Formula	Theory	Remark	Gravimetric density [g cm⁻³]
amorphous Hf0.97Ti0.03Ox	ML-r²SCAN+rVV10	a learned potential made the glass	9.40
amorphous Al61Si22Hf17 oxide	ML-r²SCAN+rVV10	a learned potential made the glass	4.24
amorphous Al0.92La0.08Ox	ML-r²SCAN+rVV10	a learned potential made the glass	3.52
Zr0.7Nb0.21B0.09 glass	ML-r²SCAN	a learned potential made the glass	6.75
Zn0.58Ni0.42 glass	ML-r²SCAN	a learned potential made the glass	8.26
amorphous Ti74Nb26 oxide	ML-r²SCAN+rVV10	a learned potential made the glass	4.14
amorphous Ta0.73Nb0.21Si0.06O2.47	ML-r²SCAN+rVV10	a learned potential made the glass	6.43
amorphous Se0.58Ag0.27Zr0.15	ML-r²SCAN+rVV10	a learned potential made the glass	6.26